Surrogate-model predictions

With ML-predicted HSE06, we obtain for Cu(i), q = +2 in MgO [Fm-3m] (rock-salt) a migration barrier of 0.67 eV. With surrogate HSE06, we obtain for Bi interstitial in charge state +3 in HfO2 [Pca21] (polar orthorhombic) an energy barrier for diffusion (excluding formation) of 2.08 eV. Calculations on vacancy-mediated Cd_Ga (V_Ga partner), q = -4 in GaSb [F-43m] (zinc-blende) with ML-predicted HSE06 yield an activation energy for migration of 2.05 eV. Calculations on the Mo interstitial [+2] in SnO [P4/nmm] (tetragonal) with ML-predicted r2SCAN yield a hopping barrier for long-range diffusion of 1.01 eV. Calculations on vanadium migration by the interstitial mechanism in SnO2 [P42/mnm] (rutile, charge +5) with ML-estimated DFT-r2SCAN yield a migration barrier of 0.71 eV. Calculations on the interstitial Ge atom in the 0 charge state in bulk 2H-WSe2 with estimated r2SCAN yield a migration enthalpy of 1.09 eV. Calculations on Cl substituting O and migrating via a O vacancy with charge +3 in Y3Al5O12 [Ia-3d] (garnet) with ML-predicted r2SCAN yield a kinetic barrier to long-range diffusion of 2.12 eV. With estimated r2SCAN, we obtain for the +1 state of B(i) in YOF [R-3m] (rhombohedral) a migration barrier of 0.95 eV. Calculations on the +3 state of Sc atom at an interstitial site in zinc-blende ZnS with estimated HSE06 yield a migration barrier of 1.38 eV. With ML-estimated HSE06, we obtain for the +3 state of Fe atom at an interstitial site in orthorhombic Si2N2O a kinetic barrier to long-range diffusion of 0.73 eV. Calculations on In in interstitial configuration in the +1 charge state in fluorite CaF2 with ML-r2SCAN yield an energy barrier for diffusion (excluding formation) of 1.22 eV. With surrogate r2SCAN, we obtain for diffusing Be interstitials, q = +2 in AlAs [F-43m] (zinc-blende) an activation energy for migration of 0.53 eV. Calculations on interstitial Pd in the +1 charge state in ZnTe (zinc-blende) with ML-estimated r2SCAN yield a kinetic barrier to long-range diffusion of 0.28 eV. Calculations on the Cr interstitial in the +3 charge state in SiC [F-43m] (3C) with surrogate HSE06 yield a rate-limiting migration barrier of 3.21 eV. Calculations on Ag_i in charge state 0 in Ge [Fd-3m] (diamond-cubic) with surrogate HSE06 yield a kinetic barrier to long-range diffusion of 0.3 eV.